Estimates for ideal, clean interfaces

At the ML-estimated r²SCAN+rVV10 level, P21/m MoTe2(001) on P63/mmc Mg(10-11) shows a work of separation of 0.8 J/m². At the ML-estimated r²SCAN+rVV10 level, a R-3m NaLuS2(10-14)/F-43m InSb(110) stack shows a work of separation of 0.3 J/m². According to ML-estimated r²SCAN+rVV10, Zr-terminated ZrB2(0001) covered by Ir(001) (remark: this method has passed no lab check, and failed one on pairs that react) has a work of separation of 6.7 J/m². According to ML-estimated r²SCAN+rVV10, a P63/mmc Er(0001)/R-3c Al2O3(0001) stack (remark: this method failed a lab check: work of separation) has a work of separation of 2.1 J/m². According to ML-estimated r²SCAN+rVV10, ReO3(110) covered by NiAl(110) (remark: this method has passed no lab check, and failed one on pairs that react) has a work of separation of 1.2 J/m². According to ML-estimated r²SCAN+rVV10, P-3m1 Sc2C(0001) on R-3m RbErO2(0001) (remark: this method failed a lab check: work of separation) has a work of separation of 0.4 J/m². According to ML-estimated r²SCAN+rVV10, a P6/mmm SrAg5(0001)/Pm-3m Pd3Sn(111) stack has a work of separation of 2.4 J/m². According to ML-estimated r²SCAN+rVV10, rutile-type TiO2(101) covered by CuZn(110) (remark: this method failed a lab check: a work of adhesion's change between two substrates) has a work of separation of 0.9 J/m². At the ML-estimated r²SCAN+rVV10 level, ReB2(11−20) covered by K(110) (remark: this method has passed no lab check, and failed one on pairs that react) shows a work of separation of 1.4 J/m². According to ML-estimated r²SCAN+rVV10, I4/mmm Sr3Ti2O7(001) on Fm-3m AgCl(100) has a work of separation of 1 J/m². According to ML-estimated r²SCAN+rVV10, a P63/mmc Tl(0001)/P6/mmm ThIr5(0001) stack has a work of separation of 2.6 J/m². According to ML-estimated r²SCAN+rVV10, a Pm-3m YPt3(110)/Fm-3m Co2MnSn(100) stack has a work of separation of 4.5 J/m². At the ML-estimated r²SCAN+rVV10 level, a P21/m TaS3(10-1)/Fm-3m Ni(110) stack shows a work of separation of 2.1 J/m². According to ML-estimated r²SCAN+rVV10, a Fm-3m ZrN(100)/Fm-3m Ir(100) stack has a work of separation of 3.9 J/m². At the ML-estimated r²SCAN+rVV10 level, an I4/mmm ZrAl3(001)/I4/mcm Cr5B3(101) stack shows a work of separation of 4.5 J/m². At the ML-estimated r²SCAN+rVV10 level, a P63/mmc Zr(10-11)/R3m KBrO3(11-20) stack (remark: this method failed a lab check: work of separation) shows a work of separation of 8.6 J/m².